ML estimates for known or invented materials (not calculations):

Formula, Method, Unrelaxed work of separation W_sep [J/m^2]
ZrSiTe/1L GeS junction, ML-r²SCAN+rVV10, 0.29
monolayer Sb2Te3 on Mg(0001), ML-r²SCAN+rVV10, 0.75